A fitted model's guesses:

[ML-r²SCAN+rVV10] Hg1 Se2 Sr1 (Pmn21, No. 31): m_h* = 0.82 m_e
[ML-r²SCAN+rVV10] C3 Cl8 Na1 O6 P1 (P21/c, No. 14): m_h* = 16.1 m_e
[ML-r²SCAN] Ba6 Nb1 O18 Sc3 Ta2 (Fm-3m, No. 225): m_h* = 2.26 m_e
[ML-r²SCAN+rVV10] Cl6 K1 Na2 Sb1 (R3, No. 146): m_h* = 13.1 m_e